Surrogate-model predictions

ML-predicted r2SCAN+rVV10 gives a film of LaAsTe(001) (Pnma) on SrO(100) (Fm-3m) a work of interfacial separation of 0.81 J/m2.
ML-predicted r2SCAN+rVV10 predicts that the Li3PO4(010) (lithiophosphate type)–Ni(001) interface (remark: this method failed a lab check: a work of adhesion's change between two substrates) has a work of separation (WoS) of 0.91 J/m2.
ML-predicted r2SCAN+rVV10 gives Pm-3m SrMg(100) on P42/mnm ZnF2(100) (remark: this method failed a lab check: work of separation) a work of interfacial separation of 2.26 J/m2.
ML-predicted r2SCAN+rVV10 predicts that a film of Pt(100) (Fm-3m) on Ba2ZnN2(001) (I4/mmm) (remark: this method failed a lab check: work of separation) has a work of interfacial separation of 1.72 J/m2.
ML-predicted r2SCAN+rVV10 predicts that P-3m1 Ag2F(10-10) on R3c Ag3AsS3(11-20) (remark: this method failed a lab check: work of separation) has a work of interfacial separation of 0.91 J/m2.
ML-predicted r2SCAN+rVV10 gives a film of MoGe2(001) (Pnma) on Sn(100) (I41/amd) a work of interfacial separation of 2.19 J/m2.
ML-predicted r2SCAN+rVV10 gives P63/mmc Ti(10-10) on Pnma GaO2H(100) (remark: this method failed a lab check: work of separation) a work of interfacial separation of 4.8 J/m2.
ML-predicted r2SCAN+rVV10 gives Im-3m Na(111) on Fm-3m LaSe(100) a work of interfacial separation of 0.39 J/m2.
ML-predicted r2SCAN+rVV10 predicts that Zn(0001) on TiN(001) (rock salt structure) (remark: this method has passed no lab check, and failed one on pairs that react) has a work of separation (WoS) of 1.12 J/m2.
ML-predicted r2SCAN+rVV10 gives I4/mcm Mo5Ge3(110) on P63mc CdSe(11-20) (remark: this method failed a lab check: work of separation) a work of interfacial separation of 1.64 J/m2.
ML-predicted r2SCAN+rVV10 predicts that a film of Os(10-10) (P63/mmc) on TiH2(112) (I4/mmm) has a work of interfacial separation of 3.74 J/m2.
ML-predicted r2SCAN+rVV10 gives a film of VIr3(110) (Pm-3m) on SrPd2(110) (Fd-3m) a work of interfacial separation of 3.96 J/m2.
ML-predicted r2SCAN+rVV10 gives a film of MgAu(110) (Pm-3m) on CuBS2(101) (I-42d) (remark: this method failed a lab check: work of separation) a work of interfacial separation of 1.37 J/m2.
ML-predicted r2SCAN+rVV10 predicts that P6/mmm YSi2(10-11) on P-6m2 MoC(10-10) has a work of interfacial separation of 2.79 J/m2.
ML-predicted r2SCAN+rVV10 gives a film of Ti3O(10-10) (P-31c) on Yb(110) (Fm-3m) a work of interfacial separation of 1.92 J/m2.
ML-predicted r2SCAN+rVV10 predicts that a film of Al(111) (Fm-3m) on ScNi2(111) (Fd-3m) has a work of interfacial separation of 4.43 J/m2.
ML-predicted r2SCAN+rVV10 predicts that a film of LiPd(10-10) (P-6m2) on NiAl(110) (Pm-3m) has a work of interfacial separation of 3.53 J/m2.
ML-predicted r2SCAN+rVV10 gives a film of NdCd(100) (Pm-3m) on Zr5Ge3(10-10) (P63/mcm) a work of interfacial separation of 2.79 J/m2.
ML-predicted r2SCAN+rVV10 gives a film of Cu3Al(001) (Pmmn) on Bi3Se4(0001) (R-3m) a work of interfacial separation of 1.23 J/m2.
ML-predicted r2SCAN+rVV10 predicts that a film of Cu(111) (Fm-3m) on Ti2AlN(10-10) (P63/mmc) has a work of interfacial separation of 2.12 J/m2.
ML-predicted r2SCAN+rVV10 gives a film of ZrGe(110) (Pnma) on SiS2(010) (Ibam) (remark: this method failed a lab check: work of separation) a work of interfacial separation of 0.5 J/m2.
ML-predicted r2SCAN+rVV10 gives a film of RhTe(10-11) (P63/mmc) on BaMg2As2(0001) (P-3m1) (remark: this method failed a lab check: work of separation) a work of interfacial separation of 1.31 J/m2.
ML-predicted r2SCAN+rVV10 predicts that a film of InGaAs2(100) (P-4m2) [zincblende (110)] on ZnSnP2(110) (I-42d) has a work of interfacial separation of 1.74 J/m2.
ML-predicted r2SCAN+rVV10 predicts that a film of ScPt3(100) (Pm-3m) on NbPd3(001) (I4/mmm) has a work of interfacial separation of 5.99 J/m2.
ML-predicted r2SCAN+rVV10 predicts that a film of PdCoO2(01-12) (R-3m) on CoSi(111) (P213) has a work of interfacial separation of 2.38 J/m2.
ML-predicted r2SCAN+rVV10 predicts that the ReB2(10−10) (rhenium diboride type)–Al(111) interface (remark: this method has passed no lab check, and failed one on pairs that react) has a work of separation (WoS) of 3.5 J/m2.
ML-predicted r2SCAN+rVV10 predicts that Hf(0001) on Mg-ended KMgF3(001) (cubic perovskite structure) (remark: this method failed a lab check: a work of adhesion's change between two substrates) has a work of separation (WoS) of 0.88 J/m2.
ML-predicted r2SCAN+rVV10 predicts that a film of LiGa(111) (Fd-3m) on Bi2Ru2O7(111) (Fd-3m) has a work of interfacial separation of 1.88 J/m2.
ML-predicted r2SCAN+rVV10 predicts that Pnma NiGe(011) on Pnna GeAsSe(001) (remark: this method failed a lab check: work of separation) has a work of interfacial separation of 0.44 J/m2.
ML-predicted r2SCAN+rVV10 predicts that Ca(111) on GaN(11−20) (wurtzite structure) (remark: this method failed its lab check) has a work of separation (WoS) of 2.14 J/m2.
ML-predicted r2SCAN+rVV10 gives I4/mmm NbGa3(001) on Fd-3m LaPt2(110) a work of interfacial separation of 2.77 J/m2.
ML-predicted r2SCAN+rVV10 gives a film of Pt3Si(10-1) (C2/m) on PbTe(110) (Fm-3m) (remark: this method failed a lab check: work of separation) a work of interfacial separation of 1.3 J/m2.